Machine-learning estimates, not calculations

| formula | method | remark | result |
|---|---|---|---|
| Ti5Te4(110) on HoHg(110) | surrogate r2SCAN+rVV10 | - | interface separation energy 1.4 J m⁻² |
| Fddd Sc2Se3(001) on Imma Ca3GeO(121) | surrogate r2SCAN+rVV10 | - | interface separation energy 1 J m⁻² |
| Rh(111) on Zr2Ni(101) | surrogate r2SCAN+rVV10 | - | interface separation energy 5.1 J m⁻² |
| Pm-3m LuMg(100) on Pna21 ZnSiN2(010) | surrogate r2SCAN+rVV10 | this method failed a lab check: work of separation | interface separation energy 3.6 J m⁻² |
| P-62m Pd2Ge(10-10) on Pm-3n Mo3Si(100) | surrogate r2SCAN+rVV10 | - | interface separation energy 4.1 J m⁻² |
| F-43m AlAs(110) on Immm Sr2PdO3(001) | surrogate r2SCAN+rVV10 | - | interface separation energy 0.9 J m⁻² |
| Im-3m Li(110) on P21/m ZrS3(001) | surrogate r2SCAN+rVV10 | this method failed a lab check: work of separation | interface separation energy 2 J m⁻² |
| α-W(110) on InBO3(10-11) | surrogate r2SCAN+rVV10 | this method failed a lab check: work of separation | interface separation energy 1.6 J m⁻² |
| SrGa4(101) on SrS2(112) | surrogate r2SCAN+rVV10 | this method failed a lab check: work of separation | interface separation energy 1.4 J m⁻² |
| MnPt(110) on Ti9Se2(100) | surrogate r2SCAN+rVV10 | - | interface separation energy 4 J m⁻² |
| Au(111) on Pd2Si(11−21) (Fe2P structure) | surrogate r2SCAN+rVV10 | this method has passed no lab check, and failed one on pairs that react | work of interfacial separation per unit area 2.3 J m⁻² |
| Cu15Si4(100) on CaSe(100) | surrogate r2SCAN+rVV10 | this method failed a lab check: work of separation | interface separation energy 0.9 J m⁻² |
| Na2O(111) on MgGeP2(110) | surrogate r2SCAN+rVV10 | - | interface separation energy 0.4 J m⁻² |
| Sr(0001) on Pa(110) | surrogate r2SCAN+rVV10 | - | interface separation energy 1.6 J m⁻² |
| La2Hf2O7(110) on GaSb(110) | surrogate r2SCAN+rVV10 | - | interface separation energy 0.5 J m⁻² |
| Ta3B2(100) on Al(100) | surrogate r2SCAN+rVV10 | - | interface separation energy 4.1 J m⁻² |
| fcc Co(110) on Sn(100) | surrogate r2SCAN+rVV10 | - | interface separation energy 2.9 J m⁻² |
| MnAs(10-11) on Zr3AlN(001) | surrogate r2SCAN+rVV10 | - | interface separation energy 2.8 J m⁻² |
| Au(100) on GaP(110) | surrogate r2SCAN+rVV10 | this method failed a lab check: work of separation | interface separation energy 1.5 J m⁻² |
| HgIn(01-12) on TiS2(0001) | surrogate r2SCAN+rVV10 | this method failed a lab check: work of separation | interface separation energy 0.7 J m⁻² |
| cubic TaN(100) on Ag2GeO3(001) | surrogate r2SCAN+rVV10 | this method failed a lab check: work of separation | interface separation energy 2.2 J m⁻² |
| NdMg2(110) on K(110) | surrogate r2SCAN+rVV10 | - | interface separation energy 0.6 J m⁻² |
| I4/mmm HfH2(101) on Pm-3m KMgF3(100) | surrogate r2SCAN+rVV10 | this method failed a lab check: work of separation | interface separation energy 0.6 J m⁻² |
| BaSnO3(100) on MgGeAs2(001) | surrogate r2SCAN+rVV10 | - | interface separation energy 1.8 J m⁻² |